According to ML-DFT-r2SCAN, the amorphous SiO2/HfO2 interface modified by an oxide layer of 50 at.% Po and 50 at.% Th on a cation basis (remark: a learned potential made the glass; this method failed a lab check; the HfO2 is largely crystalline) has a gate threshold voltage shift of -0.785 V.
According to ML-r²SCAN+rVV10 with HSE06 band edges, a film of BaZrO3(100) [Pm-3m] on InNbO4(11-1) [P2/c] has a VBO (film relative to the substrate) of 0.89 eV.
According to ML-DFT-r2SCAN, NbMnP (Pnma, orthorhombic) has an incompressibility of 185 GPa.
According to ML-HSE06 on a learned potential's paths, S vacancy migration in BiGaS3 (R3c, rhombohedral) (ion charge: -2, path: the easiest) has a migration energy of 0.56 eV.
At the ML-DFT-HSE06 level, a Cr substitutional on Cu in CuBS2 (I-42d, tetragonal) (remark: further charges may be stable) shows an ε(0/+) − Ev of 1.05 eV.
According to ML-DFT-HSE06, a N antisite on the H site in C9H16BNS (Cc, monoclinic) (remark: further charges may be stable) has an ε(0/+) − Ev of 0.46 eV.
At the ML-DFT-r2SCAN level, the (0001) surface plane of Sc6IrS12 (R-3, rhombohedral) (from the bulk band edges) shows an ionization potential (IP) of 6.19 eV.
According to ML-r²SCAN+rVV10, HfMo2O8 (C2/c, monoclinic) has a mh of 3.6 m₀.
According to ML-r²SCAN+rVV10, monolayer GeSe on Ga(010) has an energy per unit area to separate the interface into unrelaxed slabs of 1.20 J m⁻².
At the ML-DFT-r2SCAN level, Hf3Pt2Al4 (C2/m, monoclinic) (remark: without LO-TO splitting) shows a highest optical phonon frequency at Γ of 396 cm⁻¹.
According to ML-DFT-r2SCAN, Y4Te5S4 (Fddd) has a clamped-ion dielectric permittivity ε(∞) of 11.1.
At the ML-DFT-r2SCAN level, PbSnF4 (P4/nmm) shows an incompressibility of 32.4 GPa.
At the ML-r²SCAN+rVV10 level, the (001) surface plane of NaBi2Cl7 (P-1, triclinic) shows a specific surface energy of 0.15 J m⁻².
At the ML-r²SCAN+rVV10 level, Ba2GaCrS5 (Cmc21, orthorhombic) shows an electron band mass of 1.36 m₀.
According to ML-DFT-r2SCAN, the (132) surface plane of CaMgO2 (Imm2, orthorhombic) has an ionization potential (IP) of 4.25 eV.
According to ML-DFT-r2SCAN, Si0.54Sc0.36Al0.1O1.309N0.307 glass (remark: a learned potential made the glass) has an energy of formation (E_form) of -2.81 eV per atom.